Properties predicted by machine learning for real and hypothetical materials (not calculations)

When Hf and Pt on each other's sites in HfGa3Cu2Pt5 (P1, No. 1) (charge: 0) is calculated with ML-r²SCAN, the total energy change on exchanging the positions of two nearby atoms is 1.84 eV.

We ran ML-r²SCAN on amorphous Ni72Cu16Si12 (remark: a learned potential made the glass) and found that its mass density is 8.48 g/cm³.

We ran ML-r2SCAN+rVV10 on a Pt (111) coating on LaB6 (111) (calcium hexaboride structure) (remark: this method failed a lab check) and found that its separation work is 3.13 J/m2.

When MgGa2SnAs4 (I-42m, No. 121) is calculated with ML-r²SCAN (remark: without LO-TO splitting), the maximum zone-center phonon frequency (no LO-TO splitting) is 306 cm^-1.

When Y8Zn7CdO20 (R32, No. 155) is calculated with ML-r²SCAN, the effective hole mass is 1.99 m₀.

We ran an ML model of a learned potential on amorphous Sr0.71Si0.24Y0.05O0.77N0.33 and found that its mass density is 4.16 g/cm³.

We ran ML-r2SCAN with HSE06's shift on amorphous Te41Si37Ge12S10 (remark: a learned potential made the glass; this method failed a lab check) and found that its estimated Tauc band gap is 1.08 eV.

We ran ML-r²SCAN on LaHf3N4 (P21, No. 4) and found that its average linear thermal expansivity at T = 300 K is 6.5 ×10⁻⁶ K⁻¹.

When the neutral Se vacancy in ordered GeTe1.5Se2.5 (P1, No. 1) (Se-rich) is calculated with ML-r2SCAN+rVV10, the defect formation energy is 0.87 eV.

When BaMgSn (Pnma, No. 62) (evaluated at temperature T = 300 K) is calculated with ML-r²SCAN, the lattice contribution to thermal conductivity in the isotopically pure limit is 2.21 W/(m·K).

When P6422 TaSi2(0001) on Pnma ScAlO3(110) is calculated with ML-r2SCAN+rVV10 with HSE06 band edges (remark: this method failed a lab check), the Schottky barrier Φn is 2.38 eV.

When La2Ni3Zn (Fmmm) is calculated with ML-r²SCAN, the compression modulus is 80 GPa.

When LaFeCu19GeP (C2/m) is calculated with ML-r²SCAN, the free-carrier plasma frequency is 3.09 eV.

We ran ML-r²SCAN on Li2IrO4 (P3m1) and found that its CBM effective mass is 2.8 m₀.

When amorphous S42Sb21Ge20Si17 is calculated with ML-r2SCAN with HSE06's shift (remark: a learned potential made the glass; this method failed a lab check), the estimated Tauc band gap is 0.94 eV.

When Ru2Rh3 (P63/mmc, No. 194) is calculated with ML-r²SCAN, the electrical resistivity at 300 K is 9.9 μΩ cm.

We ran ML-r2SCAN and r2SCAN+rVV10 on AgYGeSe4 (I-4, No. 82) and found that its total (electronic + ionic) dielectric constant is 13.3.

We ran ML-r²SCAN on Ba2AlGe (P21/m, No. 11) and found that its estimated bandgap energy is 0.00 eV.

When Lu5Si3 on AlN(0001) is calculated with ML-r2SCAN with HSE06 band edges (remark: this method failed a lab check), the Schottky barrier Φn is 2.14 eV.

We ran ML-r²SCAN on Sr3Ca9Zn9Ga6Si8 (Amm2, No. 38) and found that its average linear thermal expansivity at T = 300 K is 15.3 ×10⁻⁶ K⁻¹.

We ran ML-r²SCAN on Ca2LaGa6 (P6/mmm, No. 191) and found that its compression modulus is 59 GPa.

When Ti2Ni2Ag (P4/mbm) is calculated with ML-r²SCAN, the free-carrier plasma frequency is 3.34 eV.

We ran ML-r2SCAN+D3 on amorphous S86Si9As5 (remark: a learned potential made the glass) and found that its formation energy per atom is -0.14 eV/atom.

When HfVO4F (C2/m, No. 12) is calculated with ML-r²SCAN, the total (electronic + ionic) dielectric constant is 14.2.

We ran ML-HSE06 with spin–orbit coupling on the interface of In0.5Al0.0625Ga0.4375As with GaSb0.625As0.375, strained to InP (110) (remark: this method failed a lab check) and found that its valence band offset Ev(first layer) − Ev(second layer) is -0.56 eV.

When S on Pa's site in CsBePaS4 (P21/m) is calculated with ML-r2SCAN with HSE06 band edges (remark: further charges may be stable), the (0/+1) CTL above the VBM is 0.59 eV.

When the (102) surface of TlNpS2 (P21/c) is calculated with ML-r²SCAN, the ionization potential is 3.74 eV.

When the (112) surface of ZrSn (Pnma) is calculated with an ML model of the study of adsorption in HSE06 (starting from r2SCAN's structures), the hybrid-DFT (HSE06) adsorption energy for *S is -2.08 eV.

We ran ML-r²SCAN on Sm2Ga8CoCu9Si3 (Cmm2, No. 35) and found that its compression modulus is 122 GPa.

When Mg2ZnS3 (Cmc21, No. 36) is calculated with ML-r²SCAN, the high-frequency dielectric constant is 4.21.

We ran ML-r²SCAN on the (110) surface of Li2Ga7Si (P-4m2) and found that its specific surface energy is 0.71 J/m2.

When Cu and Ge on each other's sites in YCu4GeP2 (P4/nmm) (charge: 0) is calculated with ML-r²SCAN, the total energy change on exchanging the positions of two nearby atoms is 1.64 eV.